Surrogate-model predictions

| compound | method | remark | work of separation [J/m²] |
|---|---|---|---|
| P-6m2 MoP(10-10) on I4/mcm Co2B(211) | ML-r2SCAN+rVV10 | - | 3.8 |
| Fe(110)/BeO(10$\bar{1}$0) | ML-r2SCAN+rVV10 | this method failed a lab check: a work of adhesion's change between two substrates | 1.5 |
| I4/mmm TiAl3(001) on Fm-3m Fe3Si(110) | ML-r2SCAN+rVV10 | - | 3.7 |
| TbHg(111)/ScAuSn(110) junction | ML-r2SCAN+rVV10 | this method failed a lab check: work of separation | 2.2 |
| Cu$_2$SnTe$_3$(101)/Ru$_7$B$_3$(0001) junction | ML-r2SCAN+rVV10 | - | 3 |
| TiAl(101)/OsB$_2$(110) | ML-r2SCAN+rVV10 | this method has passed no lab check, and failed one on pairs that react | 4.3 |
| ScAlN$_2$(100) [wurtzite (11-20)]/NiSi$_3$P$_4$(101) junction | ML-r2SCAN+rVV10 | - | 1.6 |
| Fe(110)/XeF$_4$(10$\bar{2}$) junction | ML-r2SCAN+rVV10 | this method failed a lab check: work of separation | 3.3 |
| I4/mcm CsN3(110) on I-42d CuBSe2(103) | ML-r2SCAN+rVV10 | - | 0.2 |
| P4/mmm TiAlN2(001) [rock salt (100)] on Pnma Ru4Si3(001) | ML-r2SCAN+rVV10 | - | 2.9 |
| YH$_2$(111)/Ti$_2$N(210) junction | ML-r2SCAN+rVV10 | - | 1.8 |
| Pm-3m Ni3Si(100) on Fm-3m Rb2SnCl6(110) | ML-r2SCAN+rVV10 | this method failed a lab check: work of separation | 1.2 |